Machine-learning estimates for real and hypothetical materials (not first-principles results)

formula & symmetry & case & theory & remark & result \\
\hline
amorphous Ga63In22Mg15 oxide & - & - & ML-r²SCAN+rVV10 & a learned potential made the glass & formation energy -2.07 eV/atom \\
BiOBr monolayer in contact with NiSi2 (111) & - & - & ML-r²SCAN+rVV10 with HSE06 band edges & this method failed a lab check & electron barrier -0.22 eV \\
InAsP (P fraction 0.9375)/In0.625Al0.375As0.8125Sb0.1875 heterojunction grown on GaSb(110) & - & - & ML-HSE06 + spin-orbit coupling & this method failed a lab check & hole barrier from the first layer into the second -0.30 eV \\
monolayer InSe on TiN(100) & - & - & ML-r²SCAN+rVV10 with HSE06 band edges & this method failed a lab check & electron barrier -0.11 eV \\
In2MoO4(TeO3)2 & P21/c, monoclinic & point defect Si_{In} & ML-r²SCAN+rVV10 with HSE06 band edges & further charges may be stable & transition level above valence band (+1/0) 2.94 eV \\
amorphous Ta67Zr17Sc16 oxide & - & - & ML-r²SCAN+rVV10 & a learned potential made the glass & Young's modulus 104 GPa \\
TaW2Mo5 & I4/mmm, tetragonal & - & ML-DFT (r2SCAN) & - & predicted band gap 0.00 eV \\
RbAgFe2Cl8 & C2/m, monoclinic & - & ML-r²SCAN+U+rVV10 & - & hole mass 6.9 m_e \\